Estimated by a model fitted to DFT

Compound, Functional, Remark, Work of separation [J/m²]
Fd-3m PrPt2(110) on R-3c Ti2O3(01-12), ML-predicted r²SCAN+rVV10, -, 2.18
Fm-3m CaF2(110) on Fm-3m K2Pt(110), ML-predicted r²SCAN+rVV10, -, 0.78
Fd-3m Si(111) on R-3m Bi2Te2S(0001), ML-predicted r²SCAN+rVV10, -, 0.8
film of P63/mmc MnSb (10-10) on Im-3m Na (111), ML-predicted r²SCAN+rVV10, -, 1.18
P6/mmm VB2(10-11) on Fm-3m TiC(100), ML-predicted r²SCAN+rVV10, -, 2.46
film of P4/nmm ZrSiS (001) on I41/amd WB (001), ML-predicted r²SCAN+rVV10, -, 0.87
P63/mmc Be(10-10) on Pm-3n Nb3Pt(110), ML-predicted r²SCAN+rVV10, -, 4.78
P21/c Co2Al9(001) on Pnnm CaBr2(010), ML-predicted r²SCAN+rVV10, this method failed a lab check: work of separation, 0.41
film of P-3m1 SiTe2 (01-11) on Fd-3m TiW (110) [bcc (110)], ML-predicted r²SCAN+rVV10, -, 3
film of Pbcn W2C (101) on Pm-3m YPt3 (111), ML-predicted r²SCAN+rVV10, -, 3.74
film of P63/mmc InSe (0001) on Pnma SnS (100), ML-predicted r²SCAN+rVV10, -, 0.28
I4/mmm Ba2ZrO4(001) on Pnnm CaBr2(100), ML-predicted r²SCAN+rVV10, -, 0.24
film of Pm-3m LiTl (110) on Pmn21 WTe2 (001), ML-predicted r²SCAN+rVV10, -, 0.62
film of Ccce AuSn4 (010) on Fm-3m NaBr (100), ML-predicted r²SCAN+rVV10, this method failed a lab check: work of separation, 0.28
P-6m2 MoP(10-11) on I4/mmm TaNi2(112), ML-predicted r²SCAN+rVV10, -, 4.42
Ba(110) on Ga2O3(100) (β-gallia structure), ML-predicted r²SCAN+rVV10, this method failed a lab check: a work of adhesion's change between two substrates, 1.21